Values estimated by a neural network for real and hypothetical materials (not calculations).

crystal	space group	theory	interband ε2 (1.25 eV)
RuRh4Pt5	P4/mmm	ML-r2SCAN	46.8